Estimated by a model fitted to DFT

ML-r2SCAN+rVV10 run on PrH2 (111) deposited on Hf3Al3C5 (0001) finished: interfacial work of separation = 1.81 J/m^2
ML-r2SCAN+rVV10 run on AgBr (100) deposited on BeTe (100) finished: interfacial work of separation = 0.8 J/m^2
ML-r2SCAN+rVV10 run on Fm-3m LaS(100) on Fm-3m LiCl(100) (remark: this method failed a lab check: work of separation) finished: interfacial work of separation = 0.46 J/m^2
ML-r2SCAN+rVV10 run on TaB2 (10-11) deposited on Nb (100) finished: interfacial work of separation = 4.01 J/m^2